These calculated values have been blurred a little, so none is exact.

For 1L-WS2/1L-PtTe2, the conduction-band offset (WS2 minus PtTe2) at the approximate r²SCAN+rVV10 with HSE06 band edges level of theory is 0.18 eV.
For Ni migration by the interstitial mechanism in Y2O3 (Ia-3, bixbyite, charge +2, unpaired electrons: 2), we find the approximate DFT-r2SCAN migration barrier for 3D percolation to be about 1.2 eV.
If you need the pairing energy (positive if bound) for neutral defects for the Be–H complex (Be_Ga–H_i) in hexagonal gallium mononitride, approximate DFT-HSE06 gives about 5.10 eV.
If approximate HSE06 + spin-orbit coupling is used for the InAs1−xPx (x = 0.3125)/InP interface, pseudomorphic on InP(001), the resulting conduction-band offset (InP minus InAs0.6875P0.3125) is about 0.54 eV.
Our approximate DFT-r2SCAN estimate of the diffusional activation energy for migration of the Mo_Cu–Vac_Cu pair in fcc copper (Fm-3m) is 1.8 eV.
Applied to the vacancy–vacancy complex (Vac_Zn–Vac_Zn) in zinc telluride (ZnTe) (F-43m) (remark: the host may rearrange around v_Zn–v_Zn(0); v_Zn–v_Zn can rearrange into a lower defect), approximate DFT-HSE06 gives the pairing energy (positive if bound) for neutral defects as 1.44 eV.
With exchange and correlation described by approximate DFT-r2SCAN, the segregation energy relative to bulk silicon for an interfacial Se_Ge or Se_Si defect in the Si0.75Ge0.25/Si(001) heterostructure (0.84×10¹⁴ per cm²) (remark: the alloy is an ordered stand-in) is -0.11 eV.
Density functional theory with approximate HSE06 + spin-orbit coupling puts the valence-band offset (Ge minus Al0.4375Ga0.5625As) for the Ge/AlxGa1−xAs (x = 0.4375) interface, pseudomorphic on GaAs(110) at about 0.78 eV.
